Machine-learning estimates, not calculations

Pm-3m YPd3(100) on P-4m2 InGaP2(100) [zincblende (110)]
functional: estimated r²SCAN+rVV10
remark: this method failed a lab check: work of separation
interfacial work of separation: 2.6 J/m²

film of VIr₃(111) on MoSi₂(110)
functional: estimated r²SCAN+rVV10
interfacial work of separation: 5 J/m²

Y(0001) deposited on YSi(010)
functional: estimated r²SCAN+rVV10
remark: this method has passed no lab check, and failed one on pairs that react
interfacial work of separation: 1.9 J/m²

film of CoGa(110) on CuInS₂(101)
functional: estimated r²SCAN+rVV10
remark: this method failed a lab check: work of separation
interfacial work of separation: 1.3 J/m²

film of ScNi₂(111) on Na₂HgO₂(110)
functional: estimated r²SCAN+rVV10
remark: this method failed a lab check: work of separation
interfacial work of separation: 3 J/m²

film of MoSi₂(001) on AuSn(0001)
functional: estimated r²SCAN+rVV10
interfacial work of separation: 2.5 J/m²

film of VRh₃(110) on TaC(100)
functional: estimated r²SCAN+rVV10
interfacial work of separation: 3.3 J/m²

I41/amd CaCrO4(100) on Fm-3m RbCl(110)
functional: estimated r²SCAN+rVV10
interfacial work of separation: 0.5 J/m²

film of CoB(210) on YB₆(110)
functional: estimated r²SCAN+rVV10
interfacial work of separation: 3.3 J/m²

film of TbHg(111) on Rh(111)
functional: estimated r²SCAN+rVV10
interfacial work of separation: 3.8 J/m²

P4/mmm NbRu(101) on Pbam Ti9Se2(010)
functional: estimated r²SCAN+rVV10
interfacial work of separation: 3.2 J/m²

film of TaB(001) on β-MoTe₂(001)
functional: estimated r²SCAN+rVV10
interfacial work of separation: 1.4 J/m²